Estimates, from a fitted model

# ML-estimated Debye temperature [K]; ML-estimated thermal conductivity [W/(cm K)]; ML-estimated formation enthalpy [eV/atom]; ML-estimated hardness [GPa]
CrCaSb₂Fe: 230 0.0242 -0.42 3.35
Sr₀.₁₃Pb₀.₈₇S: 200 0.0083 -0.74 0.99
Ti₀.₉₀₈Nb₀.₂Al₀.₈₅₆₃B₀.₀₃₅₇: 510 0.127 -0.42 6.6
NiLaAsS: 290 0.0338 -1.40 3.36
V₀.₁I₀.₉: 97 0.0064 -0.22 0.75
Cu₄AgY (F4̄3m): 290 0.328 -0.22 5.8
Ba₀.₉₂Ni₄Sn₇.₁Sb₄.₉: 260 0.169 -0.32 4.76
SnTiSm: 260 0.050 -0.64 3.51